{"compound": "rhombohedral Cd1 Ge1 O3", "space_group": "R-3", "system": "interstitial hydrogen atom", "method": "an ML model of the study of a defect (r²SCAN, against HSE06's band edges)", "remark": "further charges may be stable", "defect's formation energy in mid-gap, under the growth that favours it [eV]": -0.3}
{"compound": "triclinic Al1 As10 Ga7 In2", "space_group": "P1", "system": "platinum atom occupying a gallium lattice site", "method": "an ML model of the study of a defect (r²SCAN+rVV10, against HSE06's band edges)", "remark": "further charges may be stable", "defect's formation energy in mid-gap, under the growth that favours it [eV]": 2.5}
{"compound": "Sr6HfO8", "space_group": "Fm-3m", "system": "O vacancy, in the growth that favours it most", "method": "ML-r²SCAN with HSE06 band edges", "remark": "further charges may be stable", "formation energy with Fermi level in mid gap [eV]": -0.7}
{"compound": "Zn4Ge2PdSe6O4", "space_group": "P1", "system": "interstitial Ge, in the growth that favours it most", "method": "ML-r²SCAN with HSE06 band edges", "remark": "further charges may be stable", "formation energy with Fermi level in mid gap [eV]": 2.2}
{"compound": "rhombohedral C3 Ga4", "space_group": "R-3m", "system": "iron atom occupying a gallium lattice site, under the most favorable growth conditions for the defect", "method": "ML-r²SCAN with HSE06 band edges", "remark": "further charges may be stable", "formation energy with Fermi level in mid gap [eV]": 1.5}
{"compound": "hexagonal Al1 As1", "space_group": "P63mc", "system": "aluminum vacancy, under the most favorable growth conditions for the defect", "method": "ML-r²SCAN+rVV10 with HSE06 band edges", "remark": "further charges may be stable", "formation energy with Fermi level in mid gap [eV]": 2.7}
{"compound": "Sr2SI2", "space_group": "I4/mmm", "system": "I vacancy, in the growth that favours it most", "method": "ML-r²SCAN with HSE06 band edges", "remark": "further charges may be stable", "formation energy with Fermi level in mid gap [eV]": -0.1}
{"compound": "orthorhombic As2 In1 K2 Li1", "space_group": "Cmce", "system": "interstitial oxygen atom, under the most favorable growth conditions for the defect", "method": "ML-r²SCAN+rVV10 with HSE06 band edges", "remark": "further charges may be stable", "formation energy with Fermi level in mid gap [eV]": 1.7}
{"compound": "MgSiP2", "space_group": "I-42d", "system": "Al on Mg's site, in the growth that favours it most", "method": "ML-r²SCAN with HSE06 band edges", "remark": "further charges may be stable", "formation energy with Fermi level in mid gap [eV]": 0.0}
{"compound": "cubic ordered Mg0.25Cd0.75S", "space_group": "P-43m", "system": "indium atom occupying a cadmium lattice site", "method": "an ML model of the study of a defect (r²SCAN+rVV10, against HSE06's band edges, with one trapped carrier's self-interaction removed)", "remark": "further charges may be stable", "defect's formation energy in mid-gap, under the growth that favours it [eV]": -0.5}
{"compound": "Ga7BN8", "space_group": "Cm", "system": "Cr on Ga's site", "method": "an ML model of the study of a defect (r²SCAN, against HSE06's band edges)", "remark": "further charges may be stable", "defect's formation energy in mid-gap, under the growth that favours it [eV]": 1.1}
{"compound": "tetragonal ordered Sn0.5Ge0.5O2", "space_group": "I41md", "system": "hafnium atom occupying a tin lattice site, under the most favorable growth conditions for the defect", "method": "ML-r²SCAN with HSE06 band edges", "remark": "further charges may be stable", "formation energy with Fermi level in mid gap [eV]": 0.1}
{"compound": "cubic ordered In0.25Al0.75P", "space_group": "P-43m", "system": "mercury atom occupying an aluminum lattice site", "method": "an ML model of the study of a defect (r²SCAN, against HSE06's band edges)", "remark": "further charges may be stable", "defect's formation energy in mid-gap, under the growth that favours it [eV]": 0.7}
{"compound": "monoclinic As1 Ga1 Gd2 In1 La1 O10", "space_group": "P21/m", "system": "selenium atom occupying an arsenic lattice site, under the most favorable growth conditions for the defect", "method": "ML-r²SCAN with HSE06 band edges", "remark": "further charges may be stable", "formation energy with Fermi level in mid gap [eV]": 0.5}
{"compound": "monoclinic Ga5 Mg3 S8 Sb3 Sr2", "space_group": "P21/c", "system": "sulfur vacancy, under the most favorable growth conditions for the defect", "method": "ML-r²SCAN with HSE06 band edges", "remark": "further charges may be stable", "formation energy with Fermi level in mid gap [eV]": 1.6}
{"compound": "MgGaSbS", "space_group": "R3m", "system": "N on S's site, in the growth that favours it most", "method": "ML-r²SCAN+rVV10 with HSE06 band edges", "remark": "further charges may be stable", "formation energy with Fermi level in mid gap [eV]": 1.1}